{"compound": "Sr2CuH5", "space_group": "Ama2", "system": "(110) surface", "method": "ML-DFT-r2SCAN", "E_vac − E_VBM [eV]": 4.06}
{"compound": "orthorhombic La₂SrO₄", "space_group": "Pnma, No. 62", "system": "(1 0 0) facet, from the bulk band edges", "method": "ML-DFT-r2SCAN", "E_vac − E_VBM [eV]": 3.97}
{"compound": "orthorhombic AlTl₂Cl₉", "space_group": "C222₁, No. 20", "method": "ML-DFT-r2SCAN", "K_0 [GPa]": 8.0}
{"compound": "Zn3Se(SeH)4", "space_group": "P-3m1", "method": "ML-r²SCAN+D4", "static ε_r": 9.7}